Q: What does ML-hybrid DFT (HSE06) give for Hf6Ag7PbF33 in R-3?
A: The electronic permittivity is 2.55.

Q: What does ML-hybrid DFT (HSE06) give for hexagonal Be2SiON2 in No. 186?
A: The electronic permittivity is 3.79.

Task: estimate the ML-HSE06, on the structure from r2SCAN+U result for Y7Cu16NbO32 in C2.
Answer: electronic permittivity 6.16

Q: What does ML-r2SCAN+U and HSE06 give for cubic Ga5Sb3O12 in No. 230?
A: The electronic permittivity is 4.52.

Task: estimate the ML-DFT (r2SCAN) result for tetragonal SnHgAg2S4 in No. 121.
Answer: electronic permittivity 8.5

Task: estimate the ML-r2SCAN and r2SCAN+rVV10 result for Ag2SnMoW2S8O in Cmc21.
Answer: electronic permittivity 8.7

Task: estimate the ML-hybrid DFT (HSE06) result for monoclinic C4H4Ag2O4S in No. 14.
Answer: electronic permittivity 3.23

Q: What does ML-DFT (r2SCAN) give for BeSi3B21P3 in Pm?
A: The electronic permittivity by r2SCAN is 8.5.

Task: estimate the ML-DFT (r2SCAN) result for tetragonal Ca5OS4 in No. 82.
Answer: electronic permittivity 3.87

Task: estimate the ML-DFT (r2SCAN) result for Tb3Cu3P4 in I-43d.
Answer: electronic permittivity 18.1

Task: estimate the ML-hybrid DFT (HSE06) result for LuBO3 in R-3c.
Answer: electronic permittivity 3.13

Q: What does ML-DFT (r2SCAN) give for AgH2PO2 in C2/c?
A: The electronic permittivity is 3.11.

Q: What does ML-hybrid DFT (HSE06) give for tetragonal URa2S6 in No. 137?
A: The electronic permittivity is 5.52.

Q: What does ML-DFT (r2SCAN) give for trigonal strontium hydroxide in No. 164?
A: The electronic permittivity by r2SCAN is 2.55.

Q: What does ML-DFT (r2SCAN) give for orthorhombic Be4TeSe3 in No. 25?
A: The electronic permittivity is 5.93.

Task: estimate the ML-hybrid DFT (HSE06) result for orthorhombic AuLaBaSe2O in No. 63.
Answer: electronic permittivity 6.51

Task: estimate the ML-DFT (r2SCAN) result for triclinic Ge2Nb4O11S in No. 2.
Answer: electronic permittivity 6.36

Q: What does ML-hybrid DFT (HSE06) give for monoclinic InZn3AgS5 in No. 4?
A: The electronic permittivity is 5.40.

Q: What does ML-DFT (r2SCAN) give for triclinic CaGe2O5?
A: The electronic permittivity by r2SCAN is 3.58.

Q: What does ML-DFT (r2SCAN) give for trigonal Zr3Sr3Si3Se12N2 in No. 147?
A: The electronic permittivity is 6.96.

Task: estimate the ML-r2SCANh result for triclinic FeInZn4P2O12 in No. 2.
Answer: electronic permittivity 3.44

Q: What does ML-r2SCAN+U and HSE06 give for trigonal VKTl2F6 in No. 143?
A: The electronic permittivity is 2.65.

Task: estimate the ML-DFT (r2SCAN) result for monoclinic VMg5O6 in No. 6.
Answer: electronic permittivity 3.50

Task: estimate the ML-hybrid DFT (HSE06) result for Sr2H3I in P-3m1.
Answer: electronic permittivity 4.14